Estimates for ideal, clean interfaces

Compound; Theory; Remark; Work of separation W_sep [J m⁻²]
I41md NbAs(001) on F-43m AlAs(100); ML-estimated r²SCAN+rVV10; this method failed a lab check: work of separation; 2.4
C2/m CoGe(001) on Fd-3m ZnAl2O4(100); ML-estimated r²SCAN+rVV10; this method failed a lab check: work of separation; 2.08
NbRh3(110) (Pm-3m)/Ni3S2(10-11) (R32) stack; ML-estimated r²SCAN+rVV10; -; 2.86
Ag(001)–YSi(111) (CrB type) interface; ML-estimated r²SCAN+rVV10; this method has passed no lab check, and failed one on pairs that react; 1.84
Ti3InN(111) (Pm-3m)/SrMnO3(111) (Pm-3m) stack; ML-estimated r²SCAN+rVV10; this method failed a lab check: work of separation; 3.74
TiRe(100) (Pm-3m)/TiO2(100) (P42/mnm) stack; ML-estimated r²SCAN+rVV10; this method failed a lab check: work of separation; 2.5
Os(0001) (P63/mmc)/CaZn2P2(0001) (P-3m1) stack; ML-estimated r²SCAN+rVV10; this method failed a lab check: work of separation; 2.2
MoO2(10-1) (P21/c)/SrHg(111) (Pm-3m) stack; ML-estimated r²SCAN+rVV10; -; 1.94
Pm-3m Sc3InN(110) on Fm-3m Co2FeAl(110); ML-estimated r²SCAN+rVV10; -; 2.46
In(101) (I4/mmm)/NiS(02-21) (R3m) stack; ML-estimated r²SCAN+rVV10; -; 1.24
PtSn(10-10) (P63/mmc)/YZn(100) (Pm-3m) stack; ML-estimated r²SCAN+rVV10; -; 2.72
AuSn(10-11) (P63/mmc)/FePt(001) (P4/mmm) stack; ML-estimated r²SCAN+rVV10; -; 3.35
HoRh(110) (Pm-3m)/Zr(10-10) (P63/mmc) stack; ML-estimated r²SCAN+rVV10; -; 3.12
NiAl(111) (Pm-3m)/MoTe2(0001) (P63/mmc) stack; ML-estimated r²SCAN+rVV10; this method failed a lab check: work of separation; 1.08
SrMoO4(101) (I41/a)/MoS2(0001) (R3m) stack; ML-estimated r²SCAN+rVV10; -; 0.33
NiS(10-11) (R3m)/GdTaO4(010) (P2/c) stack; ML-estimated r²SCAN+rVV10; this method failed a lab check: work of separation; 0.52